Q: What does ML-r²SCAN give for Tl2PtTe3O12 [R-3m]?
A: The ΔE(VB1–VB2) is 0.020 eV.

Task: estimate the ML-r²SCAN result for Sr4PNSe [Cmcm, No. 63].
Answer: ΔE(VB1–VB2) 0.011 eV

Q: What does ML-r2SCAN+rVV10 give for TaAg2SbO6 [P21, No. 4]?
A: The ΔE(VB1–VB2) is 0.004 eV.

Q: What does ML-r²SCAN give for Li12Cs2Te7 [P-3, No. 147]?
A: The ΔE(VB1–VB2) is 0.009 eV.

Q: What does ML-r2SCAN+rVV10 give for C3H8NaO6P [P21/c, No. 14]?
A: The ΔE(VB1–VB2) is 0.001 eV.

Q: What does ML-r2SCAN+rVV10 give for C14H18CdO [R3, No. 146]?
A: The ΔE(VB1–VB2) is 0.017 eV.

Q: What does ML-r2SCAN+rVV10 give for C12H7ClN2O2S [P-1, No. 2]?
A: The ΔE(VB1–VB2) is 0.063 eV.

Task: estimate the ML-r²SCAN result for CsAl3O5 [P212121].
Answer: ΔE(VB1–VB2) 0.000 eV